Neural-network predictions for possibly hypothetical materials (not calculations)

* triclinic Na<sub>32</sub>Mn<sub>7</sub>NbO<sub>32</sub> [P1]: ML-r2SCAN+U effective mass of electrons 14.2 m_e